Machine-learning estimates, not calculations

We ran estimated r2SCAN+rVV10 on Fm-3m Al(100) on R-3 Mo3Te4(10-11) and found that its work per unit area to separate the interface into two free surfaces is 0.9 J/m².
When cubic BaMoO3(100) on tetragonal Pt2Si(112) is calculated with estimated r2SCAN+rVV10, the work per unit area to separate the interface into two free surfaces is 1.8 J/m².
When orthorhombic Cu2GeTe3(010) on cubic ScAl3(100) is calculated with estimated r2SCAN+rVV10, the work per unit area to separate the interface into two free surfaces is 1.3 J/m².
We ran estimated r2SCAN+rVV10 on P4/nmm TaMoN(001) on I4/m Ti5Se4(110) and found that its work per unit area to separate the interface into two free surfaces is 1.1 J/m².